Read every value below as a machine-learned estimate of what the stated method would give, not as a calculation or measurement. Some random noise has been added.

In ML-estimated HSE06, the defect-pair binding energy (all species neutral, positive for attraction) associated with the nearest-neighbour pair of the Mn interstitial and substitutional Mg on the Zr site in zircon, ZrSiO4 is 6.66 eV.
The entry for the Ta_i defect as a nearest neighbour of one B atom in an interstitial position in hexagonal La2O3 records the ML-estimated HSE06 pair binding strength (energy by which the neutral pair lies below its separate neutral constituents) as 1.83 eV.
At the ML-estimated HSE06 level, the binding energy (drop in energy from two distant neutral defects to one neutral pair) for a vacancy on the O sublattice adjacent to one C atom in place of a host O atom in cuprite Cu2O is 0.88 eV.
Checked the ML-estimated HSE06 pair stabilization energy (energy saved by combining two neutral defects into a neutral complex) for the 1NN complex of a single Mg atom replacing Y with the Se_O substitutional defect in bixbyite Y2O3 and got about 1.9 eV.
[ML-estimated HSE06] The neutral complex binding energy for a pair of adjacent defects in Sc2O3 comprising the In_Sc substitutional defect and the Sb-on-O substitution is 0.48 eV.
We consider substitutional C on the O site directly beside the Ag interstitial in Al2O3 (R-3c), for which the ML-estimated HSE06 pair binding strength (energy by which the neutral pair lies below its separate neutral constituents) is 5.2 eV.
The value we adopt for the ML-estimated HSE06 binding energy (separated minus paired, all defects neutral) of one vanadium atom in an interstitial position as a nearest neighbour of one Be atom in place of a host Ga atom in GaSb (F-43m) is 1.56 eV.
[ML-estimated HSE06] The defect-pair binding energy for the 1NN complex of a single C interstitial with S substituting for O in bixbyite In2O3 (remark: all defects neutral) is -0.5 eV.
ML-estimated HSE06 | a single Mg atom replacing W and Ni at an interstitial site on neighbouring sites in WSe2 (P63/mmc) (remark: all defects neutral) | defect-defect binding energy | 1.2 eV
